Surrogate-model predictions

When cubic Fe3O4(110) on a cubic Ge(110) substrate is calculated with surrogate r2SCAN+rVV10 (remark: this method failed a lab check: work of separation), the work of separation is 1.75 J/m².
When orthorhombic Rb2PtS2(001) on an orthorhombic Ca2Si(001) substrate is calculated with surrogate r2SCAN+rVV10, the work of separation is 0.5 J/m².